All values below are estimates from a machine-learned model of what the named method would give, not calculations or measurements. Some random noise has been added.

Applied to the Mn_Si substitutional defect and substitutional Cr on the Si site in adjacent positions in the Si lattice (remark: all defects neutral), ML-estimated HSE06 gives the binding energy as 1.96 eV.
Turning to Cr substituting for Ge with one Pd atom in an interstitial position as its nearest neighbour in SiGe, ordered as zinc blende (the real alloy is random), the ML-estimated HSE06 binding energy (neutral pair relative to its separate neutral parts, positive if bound) amounts to 1.3 eV.
In the ML-estimated HSE06 description of one Sc atom in place of a host Si atom adjacent to N occupying one Si site in SiGe, ordered as zinc blende (the real alloy is random) (remark: all defects neutral), the pair binding energy is 1.40 eV.
At the ML-estimated HSE06 level, the sequential binding energy (energy with which the preformed neutral cluster holds one further neutral interstitial) for the Sb4V complex in silicon with an extra Nb atom between lattice sites attached is 1.6 eV.
ML-estimated HSE06 puts the neutral-state binding energy for the nearest-neighbour configuration of a single Ca atom replacing Si and the B-on-Ge substitution in SiGe, ordered as zinc blende (the real alloy is random) at 0.9 eV.
The neutral-pair binding energy obtained with ML-estimated HSE06 for the nearest-neighbour pair of a single W interstitial and the Zr_Ge substitutional defect in germanium is 1.8 eV.
For a system consisting of a single Al interstitial bound to the vacancy-centred Bi2V cluster in germanium (remark: all defects neutral), the ML-estimated HSE06 binding energy of the added interstitial is 3.3 eV.
Method: ML-estimated HSE06; property: pairwise binding energy; structure: the first-neighbour pair formed by a single Li atom replacing Ge and the Be_Ge substitutional defect in Ge (remark: all defects neutral); value: 1.2 eV.
Note on the first-neighbour pair formed by an extra Ta atom between lattice sites and a single N interstitial in Ge (Fd-3m) (remark: all defects neutral): binding energy with ML-estimated HSE06 is 2.4 eV.
[ML-estimated HSE06] The defect-defect binding energy for Li occupying one Ge site next to B at an interstitial site in SiGe, ordered as zinc blende (the real alloy is random) (remark: all defects neutral) is about 5.2 eV.
At the ML-estimated HSE06 level, the pairing energy (isolated neutral defects minus neutral pair, positive if bound) for an interstitial N atom and an interstitial Li atom side by side in SiGe, ordered as zinc blende (the real alloy is random) is about 1.7 eV.
ML-estimated HSE06 | a single W interstitial in the first coordination shell of one Co atom in place of a host Si atom in silicon | pair binding energy (neutral charge states, negative if unbound) | 2.20 eV
The pair binding strength (energy by which the neutral pair lies below its separate neutral constituents) that ML-estimated HSE06 assigns to one Mo atom in an interstitial position next to substitutional Sr in Si (Fd-3m) is 3.2 eV.
The predicted defect-pair binding energy (all species neutral, positive for attraction) for La occupying one Ge site with the Al-on-Ge substitution as its nearest neighbour in SiGe, ordered as zinc blende (the real alloy is random), using ML-estimated HSE06, is 0.76 eV.
Here the binding energy (cost of moving the two defects far apart, all species neutral) for the nearest-neighbour configuration of Hf at a site normally held by Ge and the Y-on-Ge substitution in SiGe (F-43m) is given by ML-estimated HSE06 as about 2.24 eV.
